# Surrogate-model predictions for possibly hypothetical materials (not simulated directly)

We ran ML-r2SCAN with HSE06 band edges on YIn3 on Si(110), with segregated O (remark: this method failed a lab check) and found that its n-type SBH is 0.45 eV.
We ran ML-r2SCAN on the (1 0 1) surface plane of TiMnC₂ in P4/mmm and found that its meta-GGA (r2SCAN) adsorption energy for *H is -0.46 eV.
When Zn0.75Mg0.25Se/Zn0.5Mg0.5S0.875Se0.125 on GaAs(110) is calculated with ML-HSE06 + SOC (remark: this method failed a lab check), the conduction-band offset (Zn₀.₅Mg₀.₅S₀.₈₇₅Se₀.₁₂₅ minus Zn₀.₇₅Mg₀.₂₅Se) is 0.15 eV.
When K0.5Ag0.5NbO3/LaAlO3 on La0.5Y0.5ScO3(001) is calculated with an ML model of a dielectric-dependent hybrid + SOC (remark: this method failed a lab check), the valence-band offset (K₀.₅Ag₀.₅NbO₃ minus LaAlO₃) is 0.32 eV.
When an amorphous La₀.₇Si₀.₃O₁.₆₅ gate dielectric on WS₂ monolayer is calculated with ML-r2SCAN with hybrid band edges (remark: a learned potential made the glass; this method failed a lab check), the conduction-band offset ΔEc (La₀.₇Si₀.₃O₁.₆₅ relative to WS₂) is 3.35 eV.
When Cu₂Rb₃F₇ in I4/mmm is calculated with ML-r2SCAN, the estimated electronic band gap is 0.25 eV.
We ran ML-r2SCAN with HSE06 band edges on a lithium substitutional on zinc (Li_Zn) in GaZnCuSe₃ in Cm (remark: further charges may be stable) and found that its transition level ε(1-/0) measured from the VBM is 0.08 eV.
When the (0001) surface of Sr2NiY in R3m is calculated with ML-RPBE, the RPBE adsorption energy of CO is -0.96 eV.
We ran ML-r2SCAN with HSE06's shift on amorphous Cr89Lu11 oxynitride with 50% N (remark: a learned potential made the glass; this method failed a lab check) and found that its estimated Tauc band gap is 2.95 eV.
When the (3 1 1) surface plane of MnBa₂F₃ in P4₃32 is calculated with ML-r2SCAN, the E_surf is 0.41 J m-2.
When non-crystalline Se₀.₅₄Ge₀.₃₂Te₀.₁₄ is calculated with ML-r2SCAN+D3 (remark: a learned potential made the glass), the form. energy is -0.12 eV atom⁻¹.
We ran ML-r2SCAN+rVV10 on the (011̄8) surface plane of Hf₃N₂ in R3̄m and found that its E_surf is 2.39 J m-2.